compound  space group  method  quasi-static Q_LSPR (−ε1/ε2) at 633 nm
CuNiPt4Ga2  P4/mmm  ML-r2SCAN  0.2
Y7Mg2GaB5  P-6m2  ML-r2SCAN  0.2
Sr2NiAu  Amm2  ML-r2SCAN  0.2
Te4ScCa5  P4/mmm  ML-r2SCAN  0.0
Cu5In  C2/m  ML-r2SCAN  3.0
In3Zr12Cu  P4/mmm  ML-r2SCAN  0.3
InZn  Pm-3m  ML-r2SCAN  3.5
Ti2CrNi  Fm-3m  ML-r2SCAN  0.0
CaRhMn  Imma  ML-r2SCAN  0.2
YAuGa2  Cmcm  ML-r2SCAN  0.0
MgNbTa  P4/nmm  ML-r2SCAN  0.4
Ta2Mg2Ru  C2/c  ML-r2SCAN  0.0
Zr6AuSn  Pm-3  ML-r2SCAN  0.6
Rh2Au9Ga  P4/mmm  ML-r2SCAN  0.5
Nb8Fe20RhW3  Pbam  ML-r2SCAN  0.0
V5Tc4Ni5Sb3Te3  P-4m2  ML-r2SCAN  0.0
Sc3Cu2Ni  P-3m1  ML-r2SCAN  0.2
Ba3Mn2Ga2Pt  Pm-3m  ML-r2SCAN  0.1
Ca2Rh3PdAs4  P-4m2  ML-r2SCAN  0.6
Sr2Pt3CuSb4  P4mm  ML-r2SCAN  0.3
ZrHf  Pmmn  ML-r2SCAN  0.0
Hf6Si2P  P-62m  ML-r2SCAN  0.1
La2Au3Al  Cm  ML-r2SCAN  0.4
Cu5Sn  C2  ML-r2SCAN  1.2